Estimates from a network trained on simulations for materials that may not exist (not calculations).

Calculations on PtRhZrP₂ (Pm, no. 6) with ML-DFT-r2SCAN yield a formation energy with SOC of -1.01 eV atom⁻¹.

Calculations on Sn₃Hg₆H₁₀C₆O₁₇ (C2, no. 5) with ML-DFT-r2SCAN yield an average LO phonon energy of 30.0 meV.

Calculations on Ni₃Gd₂P₅ (Ibam, no. 72) with ML-DFT-r2SCAN yield a largest on-site spin moment (sphere-integrated) of 7.10 μ_B.

With ML-DFT-r2SCAN, we obtain for CsMgSe₂O₆ (C2/m, no. 12) a hydrostatic bulk modulus of 27 GPa.